Properties predicted by machine learning

Q: What does ML-r2SCAN give for a neutral iron monovacancy in FeIn$_{2}$Te$_{4}$ in C2/m (iron-rich environment)?
A: The formation energy is 0.02 eV.

Q: What does ML-r2SCAN give for a neutral P vacancy in Hf4DyC2P in P63/mmc (P-rich)?
A: The formation energy is 3.62 eV.

Task: estimate the ML-r2SCAN result for a neutral Sr vacancy in SrIrSn3 in P4/nmm (Sr-rich).
Answer: formation energy 3.06 eV

Task: estimate the ML-r2SCAN result for a neutral zirconium monovacancy in Sc$_{3}$Zr$_{2}$Cu$_{3}$ in Immm (zirconium-rich environment).
Answer: formation energy 1.96 eV

Q: What does ML-r²SCAN+rVV10 give for a neutral tellurium monovacancy in Mg$_{8}$Te$_{7}$Se in F-43m (tellurium-rich environment)?
A: The formation energy is 3.97 eV.

Q: What does ML-r²SCAN+rVV10 give for a neutral bromine monovacancy in Ba$_{4}$Ni$_{3}$Br in I4/mmm (bromine-rich environment)?
A: The formation energy is 3.64 eV.

Q: What does ML-r2SCAN give for a neutral scandium monovacancy in ScSn$_{2}$ in Fddd (scandium-rich environment)?
A: The formation energy is 2.45 eV.

Q: What does ML-r²SCAN+rVV10 give for a neutral thorium monovacancy in Th$_{5}$Pd$_{2}$ in C2/c (thorium-rich environment)?
A: The formation energy is 2.17 eV.

Task: estimate the ML-r2SCAN result for a neutral gadolinium monovacancy in gadolinium tritelluride (GdTe$_{3}$) in Cmcm (gadolinium-rich environment).
Answer: formation energy 6.32 eV

Task: estimate the ML-r²SCAN+rVV10 result for a neutral boron monovacancy in CuBIn$_{4}$Te$_{8}$ in Pna2$_{1}$ (boron-rich environment).
Answer: formation energy 0.66 eV

Task: estimate the ML-r2SCAN result for a neutral palladium monovacancy in Ti$_{2}$Mn$_{2}$Pd$_{3}$ in R-3m (palladium-rich environment).
Answer: formation energy 1.89 eV

Q: What does ML-r2SCAN give for a neutral oxygen monovacancy in Te$_{2}$TaO$_{6}$ in P4$_{2}$/mnm (oxygen-rich environment)?
A: The formation energy is 2.25 eV.

Task: estimate the ML-r²SCAN+rVV10 result for a neutral antimony monovacancy in GeSbTe in Pnna (antimony-rich environment).
Answer: formation energy 1.60 eV

Q: What does ML-r2SCAN give for a neutral Ca vacancy in Ca2Ag2SiO5 in C2/m (Ca-rich)?
A: The formation energy is 8.04 eV.

Task: estimate the ML-r2SCAN result for a neutral Tc vacancy in Tc7Ni8Hf5 in R3m (Tc-rich).
Answer: formation energy 1.26 eV

Task: estimate the ML-r²SCAN+rVV10 result for a neutral indium monovacancy in TiInO in P4/nmm (indium-rich environment).
Answer: formation energy 0.91 eV

Q: What does ML-r2SCAN give for a neutral tellurium monovacancy in Ca$_{4}$GeTe$_{2}$ in Pnma (tellurium-rich environment)?
A: The formation energy is 4.31 eV.

Task: estimate the ML-r2SCAN result for a neutral vacancy on the zinc sublattice (VZn) in LaYZn6Ga4Rh4O24 in No. 10 (under zinc-rich conditions).
Answer: formation energy 4.49 eV

Task: estimate the ML-r2SCAN result for a neutral oxygen monovacancy in Ba$_{3}$Sc$_{2}$O$_{5}$Cl$_{2}$ in I4/mmm (oxygen-rich environment).
Answer: formation energy 6.68 eV

Task: estimate the ML-r2SCAN result for a neutral indium monovacancy in MgNiIn in P-62m (indium-rich environment).
Answer: formation energy 1.52 eV

Q: What does ML-r²SCAN+rVV10 give for a neutral sulfur monovacancy in MnMg$_{2}$S$_{4}$ in C2/m (sulfur-rich environment)?
A: The formation energy is 0.95 eV.

Q: What does ML-r2SCAN give for a neutral copper monovacancy in Al$_{3}$Zn$_{2}$CuCS$_{5}$ in P-1 (copper-rich environment)?
A: The formation energy is 0.63 eV.

Task: estimate the ML-r2SCAN result for a neutral nickel monovacancy in CrNi$_{5}$Zn$_{4}$ in P4/mmm (nickel-rich environment).
Answer: formation energy 0.94 eV

Q: What does ML-r²SCAN+U give for a neutral oxygen monovacancy in BaCu$_{3}$Ni$_{4}$O$_{12}$ in Im-3 (oxygen-rich environment)?
A: The formation energy is 1.44 eV.